Within ML-r2SCAN, orthorhombic Ag1 Ba3 La1 (Cmcm, #63) is found to have a formation energy from the elements of -0.06 eV atom⁻¹.
hexagonal P7 Pd12 Pr2 (P$\bar{6}$, #174) was studied in ML-r2SCAN, where its formation energy from the elements equals -0.77 eV atom⁻¹.
tetragonal Fe4 Ir15 Ru16 Zn5 (P4/mmm, #123) was studied in ML-r2SCAN, where its formation energy from the elements equals -0.07 eV atom⁻¹.
tetragonal Ag16 Al8 Bi1 Ga7 Se32 (I$\bar{4}$, #82) was studied in ML-HSEsol, where its formation energy from the elements equals -0.61 eV atom⁻¹.
NaYGeSe4 (P21/c) was studied in ML-r2SCAN+rVV10, where its formation energy from the elements equals -1.25 eV atom⁻¹.
Within ML-r2SCAN, monoclinic Al2 Mg1 Pd3 Ti3 (Pm, #6) is found to have a formation energy from the elements of -0.58 eV atom⁻¹.
Within ML-r2SCAN, hexagonal Pd1 Pt3 (P6$_{3}$/mmc, #194) is found to have a formation energy from the elements of 0.02 eV atom⁻¹.
cubic Ba4 S3 (Pm$\bar{3}$m, #221) was studied in ML-r2SCAN, where its formation energy from the elements equals -2.03 eV atom⁻¹.